Rough figures, taken from calculations and perturbed at random

monoclinic HfO2, Si_Hf-O_i pair by approximate HSE06 → position of the 0/-2 level above the VBM 2.45 eV